Calculated results with some random noise added

Formula	System	Theory	Remark	Result
monoclinic HfO2	Si_Hf-N_i pair	approximate HSE06	the host may rearrange around Si_Hf–N_i(-3)	thermodynamic -1/-3 level above the valence band 3.67 eV
alpha-Al2O3	complex of the C-on-O substitution and the Y-on-Al substitution at nearest-neighbour separation	approximate HSE06	the host may rearrange around C_O–Y_Al(+2)	energy released by the reaction C_O(+2) + Y_Al(0) → C_O–Y_Al(+2) 0.36 eV
α-quartz SiO2	Ge occupying one Si site adjacent to a single F atom replacing O	approximate HSE06	-	distance of the 0/-1 level below the conduction band 3.6 eV
wurtzite GaN	nearest-neighbour configuration of F at an interstitial site and a vacant Ga site	approximate HSE06	v_Ga–F_i(0) can rearrange into a lower defect; v_Ga–F_i can rearrange into a lower defect	transition level above valence band (0/-1) 1.39 eV
Hf0.5Zr0.5O2 in hafnia's polar orthorhombic form, with Hf and Zr in alternate (001) planes	Sc atom occupying a Hf site beside La in place of one Zr atom	approximate HSE06	-	binding energy (positive if they attract) (La_Zr(-1) + Sc_Hf(-1) → La_Zr–Sc_Hf(-2)) -0.33 eV